compound	symmetry	case	method	result
triclinic SrCa<sub>2</sub>Bi<sub>6</sub>O<sub>12</sub>	P-1	calculated at 300 K	ML-r²SCAN	isotope-pure lattice thermal conductivity (LTC) 1.41 W/m·K
(20-1) monoclinic Zr<sub>4</sub>Ru<sub>2</sub>In<sub>5</sub> surface	P2/m	-	ML-r²SCAN	surface energy σ 1.26 J/m2